Machine-learning estimates, not calculations

At the estimated r2SCAN+rVV10 level, P63/mmc Dy(0001) on Cmcm CaSO4(100) (remark: this method failed a lab check: work of separation) shows an interface separation energy of 1.2 J/m².

According to estimated r2SCAN+rVV10, orthorhombic NiSi(111) on orthorhombic CaCl$_2$(010) (remark: this method failed a lab check: work of separation) has an interface separation energy of 0.7 J/m².

At the estimated r2SCAN+rVV10 level, orthorhombic CoGe$_2$(111) on zinc-blende BeTe(110) (remark: this method failed a lab check: work of separation) shows an interface separation energy of 0.7 J/m².

At the estimated r2SCAN+rVV10 level, a hexagonal Zr3Al3C5(0001)/rhombohedral BaSnF6(11-20) stack (remark: this method failed a lab check: work of separation) shows an interface separation energy of 3.3 J/m².